crystal & symmetry & method & lowest plasma frequency ω$_p$ [eV] \\
\hline
NaFe$_4$Pt$_2$ & P4$_2$/mnm & ML-r2SCAN & 3.67 \\